## MgAu(110)/trigonal La₂O₃(0001) Schottky contact
ML-r2SCAN+rVV10 with HSE06 band edges results
remark: this method failed a lab check
Schottky barrier height for electrons: 1.79 eV